Throughout this document, values are a machine-learned model's estimates of what the named functional would produce, not calculations or measurements. Some random noise has been added.

Next is the cadmium-selenium pair (CdSi–SeSi) in zinc-blende Si₀.₅Ge₀.₅ (alloy with ordered site occupancy), where ML-predicted HSE06 puts the binding energy (positive if bound) for neutral pair from neutral constituents at 1.5 eV.
The table lists the ML-predicted r²SCAN dopant segregation energy for As occupying one Ge site at the buried interface of YC₂-covered Ge(111) (remark: an idealized interface) as -1.46 eV.
The ML-predicted HSE06 number for the binding energy (positive if they attract) (between neutral defects) of Te on O's site next to interstitial Co in HfZrO4 (Pc, an ordered alloy) is about 0.4 eV.
The value we adopt for the ML-predicted r²SCAN impurity-modified work of separation of Cu(111) in contact with NiSi(011) across an interface containing C at an areal density of 12.1 nm^-2 (remark: not checked against measurements) is 1.6 J/m2.
With the ML-predicted r²SCAN functional, the energy of segregation (dopant at the optimal interface site minus dopant in the semiconductor) for the Pd interstitial at the interface of ScPd₂Ga on Ge(100) (remark: an idealized interface) works out to -2.47 eV.
Question: For the Li interstitial at the Si(110) face beneath a layer of ScNi₂Ga (remark: an idealized interface), what is the interface segregation energy in ML-predicted r²SCAN? Answer: -0.3 eV.
